Machine-learning estimates, not calculations

| formula | theory | remark | work of separation W_sep [J m⁻²] |
|---|---|---|---|
| ZrSiS(001) [P4/nmm]/TbAs(100) [Fm-3m] | ML-estimated r2SCAN+rVV10 | - | 0.61 |
| Fd-3m MgCu2(100) on Fm-3m CdO(100) | ML-estimated r2SCAN+rVV10 | this method failed a lab check: work of separation | 1.79 |